Estimates for ideal, clean interfaces

| Compound | Theory | Remark | Result |
|---|---|---|---|
| film of K (100) [Im-3m] on HfIr3 (100) [Pm-3m] | ML-r2SCAN+rVV10 | - | work per unit area to separate the interface into two free surfaces 1.6 J m⁻² |
| film of ZrS3 (001) [P21/m] on MgWO4 (110) [P2/c] | ML-r2SCAN+rVV10 | - | work per unit area to separate the interface into two free surfaces 0.3 J m⁻² |
| film of V5Si3 (100) [I4/mcm] on BaS (100) [Fm-3m] | ML-r2SCAN+rVV10 | this method failed a lab check: work of separation | work per unit area to separate the interface into two free surfaces 1.7 J m⁻² |
| film of LiPb (01-12) [R-3m] on Ta (100) [Im-3m] | ML-r2SCAN+rVV10 | - | work per unit area to separate the interface into two free surfaces 2.1 J m⁻² |
| film of YSe (100) [Fm-3m] on Ca3SnO (110) [Pm-3m] | ML-r2SCAN+rVV10 | this method failed a lab check: work of separation | work per unit area to separate the interface into two free surfaces 0.5 J m⁻² |
| film of TiSi2 (010) [Cmcm] on Sn (101) [I41/amd] | ML-r2SCAN+rVV10 | - | work per unit area to separate the interface into two free surfaces 2 J m⁻² |
| film of Nb3Sn (111) [Pm-3n] on CdF2 (111) [Fm-3m] | ML-r2SCAN+rVV10 | this method failed a lab check: work of separation | work per unit area to separate the interface into two free surfaces 1.6 J m⁻² |
| film of RhSi (110) [P213] on Dy (10-10) [P63/mmc] | ML-r2SCAN+rVV10 | - | work per unit area to separate the interface into two free surfaces 3.4 J m⁻² |
| film of Ni (001) on Al-terminated 211 MAX-type Ti2AlC (0001) | ML-r2SCAN+rVV10 | this method has passed no lab check, and failed one on pairs that react | reversible work per unit area to separate the interface into two free surfaces 4.7 J m⁻² |
| film of CaO2 (001) [I4/mmm] on ThO2 (111) [Fm-3m] | ML-r2SCAN+rVV10 | - | work per unit area to separate the interface into two free surfaces 0.8 J m⁻² |
| Pm-3m CsPbBr3(110) on Pnma Sb2Se3(100) | ML-r2SCAN+rVV10 | - | work per unit area to separate the interface into two free surfaces 0.2 J m⁻² |
| I4/mcm Co2B(211) on P63/mmc Hf(0001) | ML-r2SCAN+rVV10 | - | work per unit area to separate the interface into two free surfaces 5.1 J m⁻² |
| film of V2AlC (10-10) [P63/mmc] on Cu2ZnGeSe4 (101) [I-42m] | ML-r2SCAN+rVV10 | this method failed a lab check: work of separation | work per unit area to separate the interface into two free surfaces 1.6 J m⁻² |
| Pm-3m VIr3(110) on Fm-3m LaN(100) | ML-r2SCAN+rVV10 | this method failed a lab check: work of separation | work per unit area to separate the interface into two free surfaces 3.3 J m⁻² |
| film of BN (0001) [P63/mmc] on ThOTe (001) [P4/nmm] | ML-r2SCAN+rVV10 | - | work per unit area to separate the interface into two free surfaces 0.3 J m⁻² |
| P42/nmc Nb4O5(100) on F-43m InSb(110) | ML-r2SCAN+rVV10 | this method failed a lab check: work of separation | work per unit area to separate the interface into two free surfaces 2 J m⁻² |